Surrogate-model predictions

| crystal | method | remark | interfacial work of separation [J m⁻²] |
|---|---|---|---|
| film of hexagonal NbSi2 (10-10) on orthorhombic Sb2Se3 (100) | surrogate r2SCAN+rVV10 | this method failed a lab check: work of separation | 1.6 |
| film of cubic HoTl (111) on hexagonal MoTe2 (0001) | surrogate r2SCAN+rVV10 | this method failed a lab check: work of separation | 0.96 |
| Fm-3m Co2MnSi(110) on Fm-3m NaCl(110) | surrogate r2SCAN+rVV10 | this method failed a lab check: work of separation | 0.65 |
| P-62m Pd2Si(10-10) on P21/m Ir4Si5(100) | surrogate r2SCAN+rVV10 | - | 3.53 |
| film of cubic Ir (110) on hexagonal MoN (10-11) | surrogate r2SCAN+rVV10 | - | 4.34 |
| P4/mmm MnPt(101) on I4/mmm NbPd3(112) | surrogate r2SCAN+rVV10 | - | 3.96 |
| film of trigonal Ti3O (10-10) on tetragonal SnO (001) | surrogate r2SCAN+rVV10 | this method failed a lab check: work of separation | 1.23 |
| film of monoclinic MoO2 (100) on trigonal SrSb2O6 (10-11) | surrogate r2SCAN+rVV10 | this method failed a lab check: work of separation | 2.1 |
| film of full-Heusler Co2FeGa (111) on hexagonal YSi2 (11-20) | surrogate r2SCAN+rVV10 | - | 4.17 |
| P-3m1 Ta2C(01-11) on Fd-3m SrPd2(110) | surrogate r2SCAN+rVV10 | - | 2.88 |
| film of hexagonal Nb3Se4 (11-20) on hexagonal SrPd5 (10-10) | surrogate r2SCAN+rVV10 | - | 1.81 |
| P-1 HfZrO4(110) [baddeleyite (110)] on Fm-3m MnS(100) | surrogate r2SCAN+rVV10 | - | 1.28 |
| film of hexagonal YGa2 (0001) on face-centered cubic Al (100) | surrogate r2SCAN+rVV10 | - | 2.39 |
| Re (0001) bonded to Ti2N (110) (anti-rutile structure) | surrogate r2SCAN+rVV10 | this method has passed no lab check, and failed one on pairs that react | 3.8 |
| Sc (0001) bonded to TaN (10−11) (ε-TaN structure) | surrogate r2SCAN+rVV10 | this method has passed no lab check, and failed one on pairs that react | 4.05 |
| Ag(111) on TiAl-ended Ti3AlC(001) (antiperovskite structure) | surrogate r2SCAN+rVV10 | this method has passed no lab check, and failed one on pairs that react | 2.37 |
| film of orthorhombic AuSn4 (001) on B1 NaH (100) | surrogate r2SCAN+rVV10 | this method failed a lab check: work of separation | 0.45 |
| P6/mmm TaB2(10-12) on P63mc CuI(11-20) | surrogate r2SCAN+rVV10 | this method failed a lab check: work of separation | 1.57 |
| film of trigonal NiTe2 (0001) on cubic TaIr3 (100) | surrogate r2SCAN+rVV10 | - | 2.64 |
| film of cubic RuAl (100) on NaCl-type NaI (110) | surrogate r2SCAN+rVV10 | this method failed a lab check: work of separation | 1.09 |
| film of hexagonal Ti (0001) on cubic KCl (100) | surrogate r2SCAN+rVV10 | this method failed a lab check: work of separation | 0.46 |
| film of cubic PbTe (100) on cubic Rb3AuO (110) | surrogate r2SCAN+rVV10 | - | 0.49 |
| P21/m In6S7(100) on F-43m SiGe(110) | surrogate r2SCAN+rVV10 | - | 1.59 |
| film of tetragonal TaMoN (001) on face-centered cubic Pb (111) | surrogate r2SCAN+rVV10 | - | 1.14 |
| film of cubic YbHg (100) on orthorhombic Nb5B6 (010) | surrogate r2SCAN+rVV10 | - | 2.87 |
| film of cubic MgAg (100) on hexagonal NbSe2 (0001) | surrogate r2SCAN+rVV10 | - | 1.67 |
| TiAl(101) on TaN-ended Ta2N(10−11) (ε-Fe2N structure) | surrogate r2SCAN+rVV10 | this method has passed no lab check, and failed one on pairs that react | 3.1 |
| film of cubic NiMnSb (111) on monoclinic InTaO4 (010) | surrogate r2SCAN+rVV10 | this method failed a lab check: work of separation | 2.02 |
| film of cubic InSb (100) on tetragonal FeF2 (110) | surrogate r2SCAN+rVV10 | - | 0.61 |
| film of face-centered cubic Pd (100) on rhombohedral Bi2Te2Se (0001) | surrogate r2SCAN+rVV10 | this method failed a lab check: work of separation | 1.58 |
| film of tetragonal Zr3Ge (100) on hexagonal YSi2 (10-10) | surrogate r2SCAN+rVV10 | - | 3.51 |
| film of cubic ScAl3 (110) on C15 PrPt2 (100) | surrogate r2SCAN+rVV10 | - | 3.31 |